Approximate values: calculated results with some random noise added.

The approximate r2SCAN meta-GGA prediction for the impurity-vacancy binding energy (positive for attraction) of diffusion of the Ta$_{Nb}$-Va$_{Nb}$ complex in niobium is about -0.03 eV.
Q: What is the approximate r2SCAN+rVV10 with HSE06 band edges valence band step from the substrate to the film for the YOF(0001) [R-3m]/SnSb$_2$Te$_4$(0001) [R-3m] interface? A: about -2.58 eV.
In the approximate r2SCAN meta-GGA description of interstitial Cu at the Si$_{0.5}$Ge$_{0.5}$/Si(111) interface (1.95×10¹⁴ per cm²) (remark: another sort of site lies lower; the alloy is an ordered stand-in), the interfacial segregation energy (Si bulk reference) is 0.01 eV.
The short answer is that the approximate r2SCAN+rVV10 with HSE06 band edges valence band step from the top layer to the bottom layer for Mo$_{0.25}$W$_{0.75}$Te$_2$/WTeS bilayer (remark: this method failed a lab check: barrier for holes) is about -0.90 eV.
Q: What is the approximate r2SCAN meta-GGA lowest energy found relative to the nearest-neighbour configuration for defects 4.71 Å apart in charge state +2 for a complex of arsenic on a lattice site and phosphorus on a lattice site in germanium? A: about -0.44 eV.
Here the binding energy E$_b$ (Fermi level at the valence band maximum, positive means attraction) for a complex of carbon in an interstitial position and carbon in an interstitial position in silicon is given by approximate HSE06 hybrid DFT as about 2.23 eV.
